Machine-learning estimates, not calculations

* tetragonal ZrO₂ (space group P4₂/nmc, tetragonal), diffusion of interstitial C, q = +4: ML-r2SCAN migration barrier 1.33 eV
* Si-I, (Coᵢ–C_Si) defect complex: estimated HSE06 (remark: shallow levels aren't counted) ε(+/0) − Ev 0.9 eV